Machine-learning estimates, not calculations

formula  space group  system  theory  remark  result
β-Si3N4  P63/m  Cd on Si's site next to Fe on Si's site  surrogate HSE06  -  binding energy (positive if they attract) (between neutral defects) 0.82 eV
GaN  -  yttrium interstitial migration, q=+3  ML-r²SCAN  -  migration barrier 1.54 eV
SiC  P63mc  Cd migration by the vacancy mechanism, 4H, on Si's site, paired with a vacancy of Si, charge +1  ML-r²SCAN  -  migration barrier 4.3 eV
cubic Y2O3  -  defect pair of substitutional strontium on the yttrium site and substitutional antimony on the yttrium site  ML-predicted HSE06  -  binding energy (positive if they attract) (Fermi level at mid-gap) 0.72 eV
anatase TiO2  I41/amd  vacancy of O next to interstitial Mn  estimated HSE06  shallow levels aren't counted  transition level above valence band (+5/+4) 1.83 eV
cubic BAs  -  defect pair of an interstitial potassium atom and substitutional cadmium on the boron site  ML-estimated HSE06  shallow levels aren't counted  transition level above valence band (+1/0) 0.05 eV
HfSiO4  I41/amd  Mn on Hf's site next to Ta on Hf's site  ML-predicted HSE06  -  binding energy (positive if they attract) (Mn_Hf(+1) + Ta_Hf(+1) → Mn_Hf–Ta_Hf(+2)) -0.36 eV
InGaZnO4  P2/m  defect pair of substitutional silicon on the gallium site and an oxygen antisite on the zinc site, compositionally ordered alloy  ML-estimated HSE06  -  binding energy (positive if they attract) (O_Zn(0) + Si_Ga(+1) → O_Zn–Si_Ga(+1)) 0.39 eV
hexagonal La2O3  -  defect pair of an oxygen monovacancy and substitutional tungsten on the lanthanum site  estimated HSE06  -  binding energy (positive if they attract) (W_La(+1) + v_O(+2) → W_La–v_O(+3)) 0.25 eV
wurtzite BeO  -  defect pair of substitutional zirconium on the beryllium site and substitutional carbon on the beryllium site  ML-HSE06  -  binding energy (positive if they attract) (Fermi level at mid-gap) 0.73 eV
Ge  -  defect pair of substitutional palladium and substitutional arsenic  surrogate HSE06  shallow levels aren't counted  transition level below conduction band (0/-1) 0.34 eV
monoclinic HfO2  P21/c  Fe on Hf's site next to S on O's site  surrogate HSE06  -  binding energy (positive if they attract) (Fe_Hf(-1) + S_O(+4) → Fe_Hf–S_O(+3)) 2.29 eV
monoclinic Ga2O3  -  defect pair of substitutional silicon on the oxygen site and substitutional selenium on the oxygen site  surrogate HSE06  shallow levels aren't counted  transition level above valence band (+6/+4) 0.79 eV
CdTe  -  defect pair of substitutional gallium on the tellurium site and substitutional iron on the cadmium site  ML-estimated HSE06  -  binding energy (positive if they attract) (Fe_Cd(0) + Ga_Te(-1) → Fe_Cd–Ga_Te(-1)) 0.3 eV
Si  -  defect pair of an interstitial nitrogen atom and substitutional gallium  surrogate HSE06  -  binding energy (positive if they attract) (Fermi level at the conduction band's bottom) 0 eV
ZnO  -  defect pair of substitutional carbon on the oxygen site and substitutional boron on the zinc site  estimated HSE06  shallow levels aren't counted  transition level below conduction band (+5/+3) 2.23 eV
ZnTe  -  defect pair of substitutional scandium on the zinc site and substitutional boron on the zinc site  estimated HSE06  -  binding energy (positive if they attract) (B_Zn(+1) + Sc_Zn(-1) → B_Zn–Sc_Zn(0)) 0.63 eV
WS2  P63/mmc  In migration by the interstitial mechanism, bulk 2H, charge +1  ML-r²SCAN  -  migration barrier 1.49 eV
monoclinic ZrO2  P21/c  defect pair of an interstitial copper atom and substitutional silicon on the zirconium site  estimated HSE06  -  binding energy (positive if they attract) (Fermi level at mid-gap) 0.96 eV
quartz (SiO2)  P3221  defect pair of substitutional sulfur on the oxygen site and substitutional iron on the silicon site  estimated HSE06  shallow levels aren't counted  transition level above valence band (+1/0) 2.11 eV
MgO  -  defect pair of an interstitial vanadium atom and substitutional beryllium on the magnesium site  ML-predicted HSE06  -  binding energy (positive if they attract) (Fermi level at mid-gap) 1.02 eV
c-In2O3  -  defect pair of substitutional selenium on the oxygen site and substitutional nitrogen on the oxygen site  ML-HSE06  -  binding energy (positive if they attract) (Fermi level at mid-gap) 0.95 eV
GaAs  -  defect pair of substitutional niobium on the gallium site and substitutional lanthanum on the gallium site  ML-estimated HSE06  shallow levels aren't counted  transition level above valence band (+2/+1) 0.43 eV
α-SnO  -  defect pair of substitutional sodium on the tin site and substitutional iodine on the oxygen site  ML-predicted HSE06  -  binding energy (positive if they attract) (I_O(+1) + Na_Sn(-1) + h⁺ → I_O–Na_Sn(+1)) 0.79 eV
AlN  -  defect pair of substitutional zinc on the aluminum site and substitutional tellurium on the nitrogen site  ML-predicted HSE06  -  binding energy (positive if they attract) (between neutral defects) 5.57 eV
alpha-CaF2  -  defect pair of substitutional selenium on the fluorine site and substitutional gallium on the calcium site  surrogate HSE06  shallow levels aren't counted  transition level above valence band (0/-2) 7.95 eV
ceria (CeO2)  Fm-3m  defect pair of substitutional titanium on the cerium site and substitutional niobium on the cerium site  ML-estimated HSE06  shallow levels aren't counted  transition level below conduction band (-1/-2) 0 eV
C54 TiSi2  -  silicon-vacancy-assisted migration of silicon-site iodine  surrogate r²SCAN  -  migration barrier 1.28 eV
zinc-blende InP  F-43m  As on In's site next to P on In's site  ML-HSE06  shallow levels aren't counted  transition level above valence band (+3/+2) 0.14 eV
molybdenite (MoS2)  P63/mmc  defect pair of substitutional zinc on the molybdenum site and substitutional carbon on the sulfur site  surrogate HSE06  -  binding energy (positive if they attract) (C_S(0) + Zn_Mo(0) → C_S–Zn_Mo(0)) 1.11 eV
orthorhombic Si2N2O  -  carbon interstitial migration, q=+2  ML-estimated r²SCAN  -  migration barrier 1.42 eV
ZnSe  F-43m  Ta migration by the interstitial mechanism, zinc-blende, charge +2  ML-estimated r²SCAN  -  migration barrier 1.38 eV